Rough figures, taken from calculations and perturbed at random

[approximate HSE] ferroelectric orthorhombic HfO2, Sc_Hf-V_O pair: pair binding energy (Sc_Hf[−1] + V_O[0] ⇌ (Sc_Hf-V_O)[−1], positive if bound) = 0.12 eV